Mg2PtTi (#216) / ML-r²SCAN / density ρ: 7.47 g/cm³
DyTa2Al2B (P4/mmm) / ML-r²SCAN / density ρ: 9.4 g/cm³
AcGaO6Ra2 (#12) / ML-r²SCAN / density ρ: 8.41 g/cm³
Al3C3Y2Zr4 (#15) / ML-r²SCAN / density ρ: 5.03 g/cm³
RbKHgCl4 (P21/m) / ML-r2SCAN+rVV10 / density ρ: 3.63 g/cm³
In3Sc2Y (#65) / ML-r²SCAN / density ρ: 6.12 g/cm³
AlCsGeO4 (#44) / ML-r²SCAN / density ρ: 4.01 g/cm³
CuLiNd2S4 (#63) / ML-HSE06 / density ρ: 4.63 g/cm³